Estimates from a network trained on simulations:

Mg4Mn2BiPbO12 (P2/c)
functional: ML-r2SCAN+U
effective mass of a hole (m*_h): 3.8 m0

BaSrZnP2 (Cmc21), P migration by the interstitial mechanism, path: the easiest
functional: ML-HSE06 on a learned potential's paths
E_m: 0.79 eV

monoclinic Ca2SrGeSe4 (Pm)
functional: ML-DD-r2SCANH with spin-orbit coupling
estimated band-gap energy: 1.80 eV

orthorhombic ZrLiSbS4(011) surface (Imma), from the bulk band edges
functional: ML-hybrid DFT (HSE06)
ionization potential (IP): 4.77 eV

AgAlTe2(101) [I-42d] grown on YVO4(100) [I41/amd]
functional: ML-r2SCAN+rVV10
remark: this method failed a lab check
ideal work of separation: 0.57 J m-2

cubic AuCa3C (Pm-3m)
functional: ML-DFT (r2SCAN)
shear elastic modulus: 27.9 GPa

monolayer ZrSe3 on Tl(0001)
functional: ML-r2SCAN+rVV10
work of separation without relaxation: 0.90 J m-2

Na(110) on a Ga2O3(010) (β-gallia structure) substrate
functional: ML-r2SCAN+rVV10
remark: this method failed a lab check
ideal work of separation: 1.56 J m-2

Ba3PdP4 (Pnma)
functional: ML-hybrid DFT (HSE06)
estimated band-gap energy: 0.72 eV

hexagonal U2Mg2Th2Te3S3 (P63/mmc)
functional: ML-DFT (r2SCAN)
unscreened plasma frequency: 1.49 eV

a-SiO2/a-HfO2 interface with Sn–Lu oxide interlayer (cation ratio 50:50, total cation dose 3.6×10¹⁴ cm⁻²)
functional: ML-DFT (r2SCAN)
remark: a learned potential made the glass; this method failed a lab check; the HfO2 is largely crystalline
V_t shift: -0.130 V

double-layer NiSSe
functional: ML-r2SCAN+rVV10
remark: this method failed a lab check
W_sep: 0.467 J m-2

tetragonal TaLiBa2O6 (I4/mmm)
functional: ML-r2SCAN+U
remark: without LO-TO splitting
ω_max(Γ): 826 1/cm

I4/mmm In(110) on Fm-3m Ni(111)
functional: ML-r2SCAN+rVV10
remark: this method failed a lab check
ideal work of separation: 2.55 J m-2

monolayer WSSe (S side down) on Ca2N
functional: ML-r2SCAN+rVV10
work of separation without relaxation: 1.66 J m-2

trigonal Cu2LaCsB2Se6 (P-3)
functional: ML-hybrid DFT (HSE06)
optical permittivity ε_opt: 4.76

Ba4MgInFe8Cu6 (R-3)
functional: ML-DFT (r2SCAN)
E_form: 0.16 eV atom⁻¹

MgO2H2(0001) [P-3m1] on top of InS(101) [Pnnm]
functional: ML-r2SCAN+rVV10 with HSE06 band edges
barrier height for holes going from the film to the substrate: -2.00 eV

a-Ge18As22Se55S5
functional: ML-r2SCAN+rVV10
remark: a learned potential made the glass
volumetric mass density: 4.17 g/cm³

triclinic La5NS4(001) surface (P-1)
functional: ML-DFT (r2SCAN)
surface formation energy: 0.75 J m-2

Cu2TcO3 (C2/m)
functional: ML-r2SCAN+U
effective mass of a hole (m*_h): 3.24 m0

Ta3Sn–GaN(0001) interface
functional: ML-r2SCAN with HSE06 band edges
remark: this method failed a lab check
n-type SBH: 0.48 eV

a-(Al2O3)0.515(ZrO2)0.273(SiO2)0.212
functional: ML-r2SCAN+rVV10
remark: a learned potential made the glass
volumetric mass density: 3.54 g/cm³

Ta5Nb6Sb (Immm), Sb and Nb on each other's sites, charge: 0
functional: ML-DFT (r2SCAN)
energy cost of swapping two nearby atoms: 0.38 eV

monoclinic Co5V2Sr6B2O20 (C2)
functional: ML-r2SCAN+U
effective mass of a hole (m*_h): 5.4 m0

orthorhombic Cs4Ba3InC4O12SeF3(012) surface (Pmm2)
functional: ML-r2SCAN+rVV10
surface formation energy: 0.46 J m-2

Cd4Te3O (P1)
functional: ML-r2SCAN+rVV10
average electron effective mass: 0.110 m0

In(110) [I4/mmm] grown on Rb2SnCl6(111) [Fm-3m]
functional: ML-r2SCAN+rVV10
remark: this method failed a lab check
ideal work of separation: 0.30 J m-2

monolayer ZrS2 on PdBi2
functional: ML-r2SCAN+rVV10
work of separation without relaxation: 0.47 J m-2

monoclinic FeBi2O5 (P21/m)
functional: ML-r2SCAN, quasi-harmonic to first order
average linear CTE at room temperature (r2SCAN): 8.2 10⁻⁶/K

Hf3Si2(100) [P4/mbm] deposited on Rb3AuO(110) [Pm-3m]
functional: ML-r2SCAN+rVV10 with HSE06 band edges
remark: this method failed a lab check
n-type SBH: -0.15 eV

LaSeF(10-10) [P63/mmc] on top of NiF2(110) [P42/mnm], lattice match 2
functional: ML-r2SCAN+rVV10 with HSE06 band edges
barrier height for holes going from the film to the substrate: 2.65 eV